| Compound | Space group | Case | Method | Remark | Result |
|---|---|---|---|---|---|
| CaSe(100) (Fm$\bar{3}$m) on a UO$_2$F$_2$(0001) (R$\bar{3}$m) substrate | - | - | ML-r2SCAN+rVV10 with HSE06 band edges | - | VBO (CaSe relative to UO$_2$F$_2$) 3.43 eV |
| tetragonal O$_5$SiW | P4/n, #85 | (100) slab, from the bulk band edges | ML-DFT-r2SCAN | - | ionization potential (IP) 9.00 eV |
| non-crystalline Si$_{0.47}$Al$_{0.31}$Sc$_{0.18}$Y$_{0.04}$O$_{1.735}$ | - | - | ML-DFT-r2SCAN | a learned potential made the glass | estimated band gap including tail states 4.35 eV |
| FeTe2 | Pnnm | F on Te's site | ML-r2SCAN with HSE06 band edges | further charges may be stable | (0/1+) thermodynamic transition level above the valence band edge 0.14 eV |
| Sr2Ca4Pd3O12 | I-42d | interstitial Ca, in the growth that favours it most | ML-r2SCAN with HSE06 band edges | further charges may be stable | defect formation enthalpy with the Fermi energy at midgap 4.17 eV |
| K4MgP14 | P-1 | - | ML-DFT-r2SCAN | - | static ε$_r$ 8.5 |
| IrCd2 | Cmmm | (001) surface | ML-r2SCAN+rVV10 | - | surface energy per unit area 1.22 J/m^2 |
| tetragonal In$_8$Mg$_4$Ni$_3$ | P$\bar{4}$m2, #115 | (001) slab | ML-DFT-r2SCAN | - | workfunction 4.02 eV |
| orthorhombic SSe$_2$Th$_3$ | Immm, #71 | - | ML-DFT-r2SCAN | - | incompressibility 107 GPa |
| amorphous Ni94Al4B2 oxynitride with 74% N | - | - | ML-r2SCAN with HSE06's shift | a learned potential made the glass; this method failed a lab check | estimated optical band gap (Tauc) 2.66 eV |
| rhombohedral La$_4$PTe$_3$ | R$\bar{3}$m, #166 | (01$\bar{1}$5) slab | an ML model of the study of adsorption in HSE06 (starting from r2SCAN's structures) | - | HSE06 adsorption energy of Cl -2.44 eV |
| AgMg(110)/NaCl(110) interface | - | - | ML-r2SCAN+rVV10 with HSE06 band edges | - | barrier height Φ$_{Bn}$ 2.06 eV |
| zircon-type yttrium orthovanadate | - | (100) slab | ML-r2SCAN+rVV10 | - | ionization potential (IP) 7.61 eV |
| tetragonal Pt$_2$ScSrTi | I$\bar{4}$m2, #119 | - | ML-DFT-r2SCAN | - | incompressibility 97 GPa |
| orthorhombic Ca$_2$GeIr$_3$PRh | P2$_1$2$_1$2$_1$, #19 | - | ML-DFT-r2SCAN | - | formation energy per atom -0.82 eV atom⁻¹ |
| tetragonal Bi$_2$LaPt$_7$ | I4/mmm, #139 | - | ML-DFT-r2SCAN | - | incompressibility 142 GPa |
| crystalline Mo$_3$AlC$_4$ gate electrode on amorphous Al$_2$O$_3$ | - | - | ML-DFT-r2SCAN | a learned potential made the glass | unrelaxed W$_{ad}$ 1.52 J/m^2 |
| V2S | Pnma | - | ML-r2SCAN+rVV10 | - | formation energy per atom -0.79 eV atom⁻¹ |
| amorphous SiO$_2$/HfO$_2$ gate stack with 50% B–50% Tl oxide dipole layer | - | - | ML-DFT-r2SCAN | a learned potential made the glass; this method failed a lab check; the HfO2 is largely crystalline | Vth change -0.925 V |
| monoclinic GeH$_2$Se$_7$TeV$_5$Zn | C2, #5 | - | ML-r2SCAN+rVV10 | - | incompressibility 49.2 GPa |
| non-crystalline Si$_{0.52}$La$_{0.26}$Y$_{0.22}$O$_{1.76}$ | - | - | ML-DFT-HSE06 | a learned potential made the glass | estimated band gap including tail states 5.76 eV |
| orthorhombic Cd$_2$H$_4$InRuSc$_2$ | Cmcm, #63 | - | ML-DFT-r2SCAN | - | formation energy per atom -0.39 eV atom⁻¹ |
| monoclinic F$_7$LuZr | P2$_1$, #4 | $\mathrm{Va_{Zr}}^{×}$ center, Zr-rich growth conditions | ML-DFT-r2SCAN | - | ΔE$_f$ 16.49 eV |
| Sc3Hf2 | C2/c | - | ML-DFT-r2SCAN | - | modulus of rigidity 44.0 GPa |